- Pm-3m YbIn(110) on Cmcm DyCl3(001): ML-r2SCAN+rVV10 (remark: this method failed a lab check) interfacial work of separation 0.5 J/m^2
- film of cubic GaSb (100) on cubic GaAs (100): ML-r2SCAN+rVV10 (remark: this method failed a lab check) interfacial work of separation 2.2 J/m^2